None of the values below was calculated or measured; each is a machine-learned estimate of what the named method would yield. Some random noise has been added.

In estimated r2SCAN, the interfacial segregation energy associated with the C interstitial at the interface of Ge(111) with an overlayer of PdSi (remark: an idealized interface) is about -2.3 eV.
Turning to Ru at an interstitial site at the SiGe(001) face beneath a layer of Pt2Si (remark: an idealized interface), the estimated r2SCAN best-site segregation energy (interface minus semiconductor interior) amounts to -0.6 eV.
Result for Cr at an interstitial site at the ScSi (CrB type)/Si(111) interface (remark: an idealized interface), estimated r2SCAN level, best-site segregation energy: -1.9 eV.
The predicted dopant segregation energy (positive if the dopant prefers the semiconductor interior to every interface site) for interstitial Fe at an interface site in the Li/Ge(110) stack (remark: an idealized interface), using estimated r2SCAN, is about -1.1 eV.
This section concerns As occupying one Si site sitting between the CuS2 film and the Si(110) surface (remark: an idealized interface), whose dopant segregation energy in estimated r2SCAN is -0.84 eV.
What does estimated r2SCAN give for the segregation energy (dopant energy at the best interface site minus that inside the semiconductor) of an extra B atom between lattice sites at an interface site in the Pb/Ge(001) stack (remark: an idealized interface)? -2.7 eV.
Within the estimated r2SCAN approximation, the interface segregation energy for the F interstitial at the interface of GdSi2 on Si(110) (remark: an idealized interface) takes the value -4.01 eV.
For the dopant segregation energy (positive if the dopant prefers the semiconductor interior to every interface site) for interstitial Fe at the interface that Ge(111) forms with Lu3Si5 (AlB2 type with ordered vacancies) (remark: an idealized interface), the estimated r2SCAN value is about -2.72 eV.
Based on estimated r2SCAN, the interface segregation energy (lowest-energy interface site minus semiconductor bulk site) for one N atom in place of a host Ge atom at the interface that Ge(110) forms with V3Pt (remark: an idealized interface) is estimated at about -2.64 eV.
